Estimates, from a fitted model

For each compound: ML-estimated high-frequency dielectric constant; ML-estimated average atomic volume [Å³ per atom]; ML-estimated energy of formation [eV/at.]; ML-estimated Debye temperature Θ_D [K]; ML-estimated Young's modulus [gigapascals]
Mg2Si0.44Sn0.55Bi0.009P0.001 15, 23.8, -0.25, 420, 90
Er2ZnS4 5.3, 23.3, -1.96, 280, 79
Y4PbW8O31 4.0, 14.65, -2.58, 310, 90
KMnI3 3.9, 37.5, -1.16, 120, 17
V2Gd2WO11 4.5, 13.14, -2.90, 370, 110
SmGaS3 6.4, 21.5, -1.66, 300, 80
IZn 5.0, 32.8, -0.62, 140, 24
EuCoO3 7.3, 10.76, -2.42, 440, 220
Ta2Ag2IrO8 5.8, 12.22, -1.89, 310, 140
Fm-3m VGdSe4 10, 24.2, -1.22, 200, 51
Li3Ga3SnO8 3.3, 10.17, -2.21, 520, 160
Ir3OsS8 15, 16.41, -0.48, 310, 150
Sn3Bi4O12 5.0, 14.27, -1.62, 350, 140
Eu2S3 7.9, 22.3, -2.18, 260, 80
F-43m CuMnIn4S8 7.2, 21.5, -0.76, 260, 68
BeTe0.94Se0.06 6.7, 21.9, -0.51, 340, 100